Surrogate-model predictions

With ML-estimated HSE06, we obtain for a defect pair of chlorine in an interstitial position and vanadium in an interstitial position in GaAs a pairing energy for Clᵢ⁺ + vanadiumᵢ⁺ ⇌ (Clᵢ–vanadiumᵢ)²⁺ (positive means attraction) of 0.5 eV.
Calculations on W on Hf's site next to interstitial Fe in monoclinic HfO2 [P21/c] with surrogate HSE06 yield a fixed-charge binding energy for W_Hf(-1) + Fe_i(-1) → W_Hf–Fe_i(-2) of 0.93 eV.
With ML-HSE06, we obtain for a nearest-neighbor pair of interstitial hafnium and tellurium replacing an oxygen atom in HfSiO4 [I41/amd] an association energy for Te_O(0) + Hf_i(+2) → Te_O–Hf_i(+2) of 1.18 eV.
Calculations on the 1NN complex of the Ba_Si substitutional defect with Na at an interstitial site in alpha-quartz SiO2 with ML-estimated HSE06 yield a pair binding energy for a Fermi level at mid-gap of 2.71 eV.